Output of a DFT surrogate for possibly hypothetical materials (not simulated directly).

Within ML-r2SCAN, against HSE06's band edges, the Ar interstitial in PtSi64 in No. 166 is found to have a distance of the deepest charge transition level from the closer band edge of 0.27 eV.